Surrogate-model predictions for real and hypothetical materials.

RbBi2PtIO9 (P21) by ML-r2SCAN meta-GGA -> average electron effective mass 1.58 m0
V3As2Te5 (I-43m) by ML-r2SCAN meta-GGA -> mh* 2.44 m0
LiFe2O6 (P42nm) by ML-r2SCAN+U and HSE06 -> total (electronic + ionic) dielectric constant 18.2
VNi3 deposited on BeTe(001) by ML-r2SCAN with HSE06 band edges (remark: this method failed a lab check) -> n-type Schottky barrier 2.17 eV
Li5BO4(011) slab (Pbca), from the bulk band edges by ML-HSE06 hybrid DFT -> valence band maximum below the vacuum level 5.74 eV
largely disordered Os3Ni/a-Al2O3 stack by ML-r2SCAN meta-GGA (remark: a learned potential made the glass) -> unrelaxed work of separation 1.62 J/m²
SrRuO4 (P-1), (001) surface by ML-r2SCAN meta-GGA -> valence band maximum below the vacuum level 5.16 eV
CaTi3O7 (Pnma) by ML-r2SCAN meta-GGA (remark: without LO-TO splitting) -> highest Γ-point phonon frequency 992 cm-1
TiSb2 on 4H-SiC(000-1) by ML-r2SCAN meta-GGA -> interfacial energy 1.73 J/m²
InAs/In0.9375Al0.0625As0.1875P0.8125 on GaSb(001) by ML-HSE06 + SOC (remark: this method failed a lab check) -> VBM of the first layer relative to the second layer 0.18 eV
calcium gallium sulfide (CaGa2S4) (Fddd), Si dopant on a Ga site (Si_{Ga}), Δμ at the growth limit of lowest defect ΔHf by ML-r2SCAN with HSE06 band edges (remark: further charges may be stable) -> formation energy for EF in the middle of the band gap 0.27 eV
YZr8Al3(101) slab (P4/mmm) by ML-RPBE -> RPBE adsorption energy of O -3.05 eV
NaTaO3–LaAl0.75Y0.25O3 heterointerface, (001) orientation, at the in-plane lattice constant of AgNbO3 by an ML model of a dielectric-dependent hybrid + SOC (remark: this method failed a lab check) -> VBM of the first layer relative to the second layer -0.21 eV
β-Al1.25Ga0.75O3/β-Al1.5Ga0.5O3 on β-Al0.5Ga1.5O3(010) by an ML model of a dielectric-dependent hybrid + SOC (remark: this method failed a lab check) -> VBM of the first layer relative to the second layer 0.07 eV
SnMn(CO3)2 (R-3) by ML-r2SCAN+U (remark: without LO-TO splitting) -> highest Γ-point phonon frequency 1416 cm-1
orthorhombic perovskite-structured YAlO3(100) covered by Ag(111) by ML-r2SCAN+rVV10 with HSE06 band edges -> n-type Schottky barrier 3.37 eV